Machine-learning estimates for materials that may not exist (not calculations).

ML-r2SCAN+rVV10 run on thallium bismuth indium bromide (TlBiIn2Br6) (No. 14) finished: formation energy = -0.79 eV/atom
ML-r2SCAN with HSE06 band edges run on Ni3B/6H-SiC(0001) interface (remark: this method failed a lab check) finished: electron injection barrier = 1.16 eV
ML-r²SCAN run on CrKTeO6 (No. 149) (remark: without LO-TO splitting) finished: highest optical phonon frequency at Γ = 717 cm-1
ML-r2SCAN with HSE06 band edges run on LaIr5 on InGaAs2(001) (remark: this method failed a lab check) finished: electron injection barrier = -0.22 eV
ML-RPBE run on WRhB (Cmcm), (001) surface finished: adsorption energy of OH calculated with the RPBE functional = -0.44 eV
ML-HSE run on WKTeS6 (No. 163) finished: estimated VBM–CBM gap = 0.45 eV
ML-r²SCAN run on LiCu4As3O12 (No. 15) (remark: without LO-TO splitting) finished: highest optical phonon frequency at Γ = 872 cm-1
ML-r2SCAN with HSE06 band edges run on ordered Mg0.25Zn0.75O (No. 31), interstitial Ni, at the chemical potential limit most favorable to the defect (remark: further charges may be stable) finished: formation energy with the Fermi level at midgap = 2.15 eV
an ML model of a dielectric-dependent hybrid with spin–orbit coupling run on BaTiO3–CaHf0.75Ge0.25O3 heterointerface (substrate: LSAT(001)) (remark: this method failed a lab check) finished: ΔEc (second layer relative to the first layer) = 2.82 eV
ML-r2SCAN with HSE06 band edges run on CaMgSi2O6 (C2/c), N on O's site (remark: further charges may be stable) finished: (+/0) defect level above the top of the valence band = 1.35 eV
ML-r2SCAN, quasi-harmonic to first order run on zirconium aluminum platinum oxide (Zr3Al4PtO14) (No. 12) finished: αV/3 at 300 K (r2SCAN) = 4.4 ppm/K
ML-r2SCAN+rVV10 run on La4Se2Br3 (No. 164), (0001) face finished: WF = 3.94 eV
ML-r2SCAN+rVV10 run on Zr4KGe4Te4 (No. 65) finished: estimated VBM–CBM gap = 0.00 eV
ML-r²SCAN run on CsHP2O6 (No. 15) finished: electron band mass = 0.52 m_0
ML-r2SCAN+rVV10 run on amorphous Al75Sr25 oxide (remark: a learned potential made the glass) finished: formation energy = -3.26 eV/atom
ML-r²SCAN run on gadolinium scandium oxide (GdSc3O6) (No. 11) finished: formation energy = -3.81 eV/atom
ML-r²SCAN run on titanium indium germanide (Ti6InGe) (No. 187), (20-21) face finished: WF = 3.96 eV
ML-r²SCAN run on amorphous As59Mg41 oxide (remark: a learned potential made the glass) finished: estimated bandgap with tail states = 3.40 eV
ML-r²SCAN run on Rb2ZnSi (Cmcm) finished: formation energy = -0.07 eV/atom
ML-r2SCAN with HSE06 band edges run on TaB2/ZnO(10-10) interface (remark: this method failed a lab check) finished: electron injection barrier = -0.16 eV
ML-r2SCAN+rVV10 run on Bi4SnTe7 (P-3m1) finished: bulk modulus B0 = 31.8 GPa
ML-HSE run on glassy As0.58Se0.33S0.09 (remark: a learned potential made the glass) finished: estimated electronic band gap ignoring tail states = 2.03 eV
ML-r2SCAN+rVV10 run on P-421m BaSe3(001) on Fm-3m PbSe(100) (remark: this method failed a lab check) finished: work of interfacial separation = 0.35 J m⁻²
ML-r2SCAN+rVV10 run on AlZnGa (Pcca) finished: estimated VBM–CBM gap = 0.00 eV
ML-HSE run on GaAl2BN4 (Pmn21), Cu on Al's site (remark: further charges may be stable) finished: (0/-) defect level above the top of the valence band = 1.57 eV
ML-HSE run on zirconium tin sulfide (ZrSnS3) (No. 62), Sn on the Zr site (remark: further charges may be stable) finished: (0/-) defect level above the top of the valence band = 1.35 eV
ML-r2SCAN with HSE06's shift run on glassy As0.55Bi0.28Te0.17 (remark: a learned potential made the glass; this method failed a lab check) finished: estimated Tauc-plot optical bandgap = 0.67 eV
ML-r2SCAN+rVV10 run on rhombohedral BaSiF6(10-10)/cubic HgF2(111) junction (remark: this method failed a lab check) finished: work of interfacial separation = 0.54 J m⁻²
ML-r²SCAN run on intermetallic Ca2MgIr3 (No. 166), (10-11) face finished: WF = 2.71 eV
ML-r2SCAN+rVV10 run on YCr3N20O56 (No. 2), (1 0 -2) face finished: VBM depth below vacuum = 7.55 eV
an ML model of a dielectric-dependent hybrid with spin–orbit coupling run on β-Ga2O3–β-AlIn0.25Ga0.75O3 heterointerface (substrate: β-Al0.5In0.25Ga1.25O3(010)) (remark: this method failed a lab check) finished: ΔEv (first layer relative to the second layer) = 0.08 eV
ML-r2SCAN+rVV10 run on Au2GaTa2Te4 (P3m1) finished: estimated VBM–CBM gap = 0.00 eV